Estimates for ideal, clean interfaces

Within ML-r2SCAN+rVV10, ThRh$_{3}$ (100) (Pm-3m) grown on Mo$_{2}$N (100) (I4$_{1}$/amd) is found to have a work of separation of 5.11 J/m².
NiSi$_{2}$ (111) (fluorite type) with a Tl (0001) overlayer was studied in ML-r2SCAN+rVV10 (remark: this method has passed no lab check, and failed one on pairs that react), where its work of separation equals 1.23 J/m².
FeCo (110) (Pm-3m) grown on Nb$_{4}$O$_{5}$ (100) (P4$_{2}$/nmc) was studied in ML-r2SCAN+rVV10, where its work of separation equals 3.53 J/m².
P63/mmc Cr2AlC(0001) on P63mc BeO(0001)A was studied in ML-r2SCAN+rVV10 (remark: this method failed a lab check: work of separation), where its work of separation equals 2.49 J/m².
Within ML-r2SCAN+rVV10, Pnma SrRuO3(010) on Fd-3m ZrW2(110) is found to have a work of separation of 4.82 J/m².
Within ML-r2SCAN+rVV10, P-1 Te3SeO8(001) on P21/c Sr2B2O5(001) is found to have a work of separation of 0.4 J/m².
Within ML-r2SCAN+rVV10, Mo$_{2}$GaC (0001) (P6$_{3}$/mmc) grown on Al (110) (Fm-3m) is found to have a work of separation of 4 J/m².
NbO (100) (Pm-3m) grown on PtTe$_{2}$ (0001) (P-3m1) was studied in ML-r2SCAN+rVV10, where its work of separation equals 1.58 J/m².
Within ML-r2SCAN+rVV10, Mo$_{5}$Si$_{3}$ (110) (I4/mcm) grown on Fe$_{2}$B (101) (I4/mcm) is found to have a work of separation of 4.62 J/m².
Within ML-r2SCAN+rVV10, ScSi (111) (Cmcm) grown on Y$_{5}$Si$_{3}$ (10-10) (P6$_{3}$/mcm) is found to have a work of separation of 2.44 J/m².
R-3m Ti8C5(01-12) on Fm-3m SrSe(100) was studied in ML-r2SCAN+rVV10 (remark: this method failed a lab check: work of separation), where its work of separation equals 0.87 J/m².
Within ML-r2SCAN+rVV10, KAlF$_{4}$ (001) (P4/mbm) grown on K$_{2}$PtS$_{2}$ (001) (Immm) is found to have a work of separation of 0.77 J/m².